Ra2MnRuSe6 (R-3m) by ML-hybrid DFT (HSE06) => formation energy -1.15 eV/atom
Nd2CdPdO6 (P2_1/c) by ML-DFT (r2SCAN) => r2SCAN-BTE orientationally averaged lattice thermal conductivity at room temperature in the isotopically pure limit 3.7 W/m·K
TlGaO3 (R-3c) by ML-DFT (r2SCAN) => static relative permittivity 24.1
Rb4ScSn2Ge3Te9 (P-1), carriers: both by ML-HSE06 with spin-orbit coupling where it matters, over all directions => electron effective mass m* 0.73 m_e
Ni2V2O7 (P-3), (01-11) surface by ML-DFT (r2SCAN) => E_ad of H using r²SCAN -0.47 eV
film of hexagonal MoP(10-10) on cubic GaAs(110) by ML-r2SCAN+rVV10 (remark: this method failed a lab check) => interface separation energy 1.01 J m-2
CdMnCr4Se8 (F-43m), calculated at 300 K by ML-DFT (r2SCAN) => isotopically pure lattice thermal conductivity 8.8 W/m·K
Ca3Sm18Mg3SnO40 (R-3) by ML-DFT (r2SCAN) => rigidity modulus 56 GPa